- a-Ge₇Se₈₃S₁₀: ML-r2SCAN+D3 (remark: a learned potential made the glass) estimated band gap excluding tail states 1.72 eV
- amorphous Sb11Ge5Te51Se33: ML-r2SCAN+D3 (remark: a learned potential made the glass) estimated band gap excluding tail states 1.02 eV
- a-(SiO₂)₀.₅₈(MgO)₀.₄₂: ML-r2SCAN meta-GGA (remark: a learned potential made the glass) estimated energy gap including band tails 4.32 eV
- a-(MgO)₀.₄₉₂(TiO₂)₀.₂₆₂(SiO₂)₀.₁₉₉(Ta₂O₅)₀.₀₄₇: ML-r2SCAN meta-GGA (remark: a learned potential made the glass) estimated energy gap including band tails 3.35 eV
- a-(Y₂O₃)₀.₃₇₃(Al₂O₃)₀.₂₅₄(SiO₂)₀.₃₀₅(La₂O₃)₀.₀₆₈: ML-r2SCAN meta-GGA (remark: a learned potential made the glass) estimated energy gap including band tails 4.36 eV
- amorphous Mg34Si30Ta25Ti11 oxide: ML-HSE06 hybrid DFT (remark: a learned potential made the glass) estimated energy gap including band tails 4.66 eV
- a-Ga₃₁As₁₀Sb₁₁Te₃₄S₁₄: ML-r2SCAN+D3 (remark: a learned potential made the glass) estimated band gap excluding tail states 1.39 eV
- amorphous Al48Ta36As16 oxide: ML-r2SCAN meta-GGA (remark: a learned potential made the glass) estimated energy gap including band tails 3.71 eV